Predictions of a model fitted to DFT (not calculations).

With ML-r2SCAN with HSE06 band edges, we obtain for interstitial Se in cubic Zn3VSe4 in P-43m (remark: further charges may be stable) a transition level above valence band (0/-1) of 1.36 eV.
With ML-r2SCAN+rVV10 with HSE06 band edges, we obtain for a Fe atom occupying an Al lattice site in tetragonal Al2AsSb in I-42d (remark: further charges may be stable) a transition level above valence band (0/-1) of 0.74 eV.
Calculations on a Li atom occupying a Zn lattice site in rhombohedral Zn2SeS in R3m with ML-HSE06 (remark: further charges may be stable) yield a transition level above valence band (0/-1) of 0.07 eV.
With ML-r2SCAN with HSE06 band edges, we obtain for a Li atom occupying a Mg lattice site in triclinic Mg4ZrN4 in P-1 (remark: further charges may be stable) a transition level above valence band (0/-1) of 0.76 eV.
Calculations on a Ge vacancy in trigonal SrCa2GeS4 in P3_1 with ML-DD-RSH-CAM (remark: further charges may be stable) yield a transition level above valence band (0/-1) of 0.67 eV.
With ML-HSE06, we obtain for a Sr atom occupying a Cs lattice site in cubic CsH (caesium hydride) in Fm-3m (remark: further charges may be stable) a transition level above valence band (0/-1) of 3.57 eV.
With ML-HSE06, we obtain for an O vacancy in monoclinic NdNbO4 (neodymium orthoniobate) in P2_1/m (remark: further charges may be stable; 4f levels left out) a transition level above valence band (0/-1) of 4.57 eV.
Calculations on Mg vacancy in MgGa2S4 in C2/c with ML-r2SCAN with HSE06 band edges (remark: further charges may be stable) yield a transition level above valence band (0/-1) of 0.96 eV.
With ML-DD-RSH-CAM, we obtain for N on O's site in Sr7Hf(BO3)6 in R-3 (remark: further charges may be stable) a transition level above valence band (0/-1) of 3.92 eV.
Calculations on a N atom occupying a S lattice site in orthorhombic SrSnS3 in Pnma with ML-r2SCAN with HSE06 band edges (remark: further charges may be stable) yield a transition level above valence band (0/-1) of 0.75 eV.
With ML-HSE06, we obtain for a Ni atom occupying an In lattice site in monoclinic In2MoO4(TeO3)2 in P2_1/c (remark: further charges may be stable) a transition level above valence band (0/-1) of 0.85 eV.
Calculations on a Li atom occupying a Mg lattice site in orthorhombic Mg5Se4S in Immm with ML-DD-RSH-CAM (remark: further charges may be stable) yield a transition level above valence band (0/-1) of 0.11 eV.
With ML-r2SCAN with HSE06 band edges, we obtain for a Pb atom occupying a Bi lattice site in roterbärite (BiCuPdSe3) (remark: further charges may be stable) a transition level above valence band (0/-1) of 0.00 eV.
With ML-DD-RSH-CAM, we obtain for a S vacancy in monoclinic GeS4 in P2_1/c (remark: further charges may be stable) a transition level above valence band (0/-1) of 2.93 eV.
With ML-r2SCAN with HSE06 band edges, we obtain for a La vacancy in monoclinic La2MgSiN4 in P2_1/m (remark: further charges may be stable) a transition level above valence band (0/-1) of 0.54 eV.
Calculations on a Li atom occupying a Zn lattice site in rhombohedral ZnAl3ZrN5 in R3m with ML-r2SCAN with HSE06 band edges (remark: further charges may be stable) yield a transition level above valence band (0/-1) of 0.39 eV.